# Estimates from a network trained on simulations for possibly hypothetical materials (not simulated directly)

ML-r2SCAN+rVV10 with HSE06 band edges run on CaI2 (0001)/RbCl (100) heterojunction finished: valence band offset (CaI2 relative to RbCl) = 0.31 eV
ML-DFT (r2SCAN) run on Ni5CuSi3 [P6_3/mcm] finished: estimated band gap = 0.00 eV
ML-hybrid DFT (HSE06) run on TlCo3S5(10-1) [P2_1/m], from the bulk band edges finished: ionization energy = 5.42 eV
ML-DFT (r2SCAN) run on Ba6MgNi2Mo3O18 [I4/mmm] finished: modulus of elasticity in shear = 73 GPa
ML-r2SCAN+rVV10 run on YGa2 (10-11) on top of NbTe4 (100) (remark: this method failed a lab check) finished: interfacial work of separation = 1.11 J m⁻²
ML-r2SCAN+rVV10 run on non-crystalline SiTeS (atomic ratio Si:Te:S = 64:26:10) (remark: a learned potential made the glass) finished: E_form = 0.03 eV atom⁻¹
ML-r2SCAN+rVV10 run on a-NiSi (atomic ratio Ni:Si = 86:14, 3.070 g/cm3) (remark: a learned potential made the glass) finished: E_form = 0.15 eV atom⁻¹
ML-DFT (r2SCAN) run on AuAl2/InAs (001) stack finished: interfacial energy σ = 0.76 J m⁻²